Surrogate-model predictions

monoclinic HfO2, Fe_Hf-N_i complex by ML-estimated HSE06 (remark: shallow levels aren't counted) -> (+1/0) level measured from the valence band maximum 2.26 eV